Estimates for ideal, clean interfaces

Compound  Functional  Remark  Work of separation W$_{sep}$ [J m⁻²]
P-43m Cu3VS4(110) on R3c BiFeO3(11-20)  ML-r2SCAN+rVV10  -  1.06
R3m NiS(02-21) on R-3m RbTmO2(10-14)  ML-r2SCAN+rVV10  this method failed a lab check: work of separation  0.82
hexagonal Pd$_{2}$Si (0001) on a rhombohedral CdCl$_{2}$ (0001) substrate  ML-r2SCAN+rVV10  this method failed a lab check: work of separation  0.46
hexagonal Mo$_{2}$GaC (0001) on a cubic LaS (100) substrate  ML-r2SCAN+rVV10  -  2.25
Fm-3m PbS(100) on Fm-3m PbF2(111)  ML-r2SCAN+rVV10  -  0.38
TiAl(101) on IrSi(011) (MnP structure)  ML-r2SCAN+rVV10  this method has passed no lab check, and failed one on pairs that react  3.44
cubic YB$_{6}$ (110) on a rock-salt ThP (100) substrate  ML-r2SCAN+rVV10  -  2.08
δ-NbN (100) on a tetragonal Bi$_{2}$O$_{2}$Se (103) substrate  ML-r2SCAN+rVV10  this method failed a lab check: work of separation  1.52
hexagonal FeSn (20-21) on a fcc Rh (100) substrate  ML-r2SCAN+rVV10  -  3.68
rhombohedral Ca$_{2}$Pt$_{3}$O$_{8}$ (0001) on a cuprite Cu$_{2}$O (111) substrate  ML-r2SCAN+rVV10  -  0.86
hexagonal LaCu$_{2}$ (10-11) on a tetragonal SmSF (001) substrate  ML-r2SCAN+rVV10  this method failed a lab check: work of separation  1.54
rhombohedral Sb (0001) on a rhombohedral RbHoSe$_{2}$ (0001) substrate  ML-r2SCAN+rVV10  this method failed a lab check: work of separation  0.22
cubic SrMg (100) on a cubic GaAs (100) substrate  ML-r2SCAN+rVV10  this method failed a lab check: work of separation  2.65
orthorhombic YGe (001) on a tetragonal Pd$_{4}$Se (100) substrate  ML-r2SCAN+rVV10  -  3.6
rhombohedral RbLaO$_{2}$ (0001) on a tetragonal Sr$_{2}$ZnN$_{2}$ (001) substrate  ML-r2SCAN+rVV10  -  0.21
R-3m NaRhO2(0001) on Pnma SrCaSn(100)  ML-r2SCAN+rVV10  -  1.64